Neither calculated nor measured, every value below is a machine-learned model's estimate of what the named method would find. Some random noise has been added.

Using ML-predicted r2SCAN meta-GGA, we find that the segregation energy (minimum dopant energy over interface sites minus its energy within the semiconductor) for titanium at an interstitial site at the Ge(110) face beneath a layer of ZrZn (remark: an idealized interface) is -3.0 eV.
The ML-predicted r2SCAN meta-GGA data give the interface segregation energy (lowest-energy interface site minus semiconductor bulk site) for the Ag_i defect where Y (hcp) meets SiGe(100) (remark: an idealized interface) as -3.6 eV.
Note that the ML-predicted r2SCAN meta-GGA minimum segregation energy (interface minus semiconductor interior, at the most favourable site) for sulfur substituting for Si at an interface site in the Pt2Si/Si(110) stack (remark: an idealized interface) is -2.2 eV.
ML-predicted r2SCAN meta-GGA | a single iron interstitial sitting between the NbC film and the Si(100) surface (remark: an idealized interface) | interfacial dopant segregation energy | -2.95 eV
With exchange and correlation described by ML-predicted r2SCAN meta-GGA, the segregation energy per atom (most stable interface position minus a position inside the semiconductor) for a single tantalum interstitial at the junction of Pd2Ga and Si(110) (remark: an idealized interface) is -2.34 eV.
Evaluating the bulk-to-interface segregation energy for HfOs on Si(110) with the chromium interstitial at the interface (remark: an idealized interface) with ML-predicted r2SCAN meta-GGA gives -2.4 eV.
